Estimated by a model fitted to DFT

P63/mmc NbSe2(0001) on F-43m InP(100) was studied in surrogate r2SCAN+rVV10 (remark: this method failed a lab check: work of separation), where its W_sep equals 0.48 J m-2.